Learned estimates of DFT results (not calculations).

Calculations on I_O in Ca₂TiSnSi₂O₁₀ (#2) with ML-DD-RSH-CAM (remark: further charges may be stable) yield a charge-state transition level (+/0) referenced to the VBM of 4.9 eV.
With ML-DFT-HSE06, we obtain for Bi_Be in SnBeO₂ (#122) (remark: further charges may be stable) a charge-state transition level (+/0) referenced to the VBM of 1.8 eV.
Calculations on glassy 73.1ZnO·19.8In₂O₃·7.2SnO₂ with ML-DFT-r2SCAN (remark: a learned potential made the glass) yield an εs of 14.
Calculations on Y₃Zn₂₄Cu₂Ag₄ (#216) with ML-DFT-r2SCAN yield a Drude plasma frequency of 3.5 eV.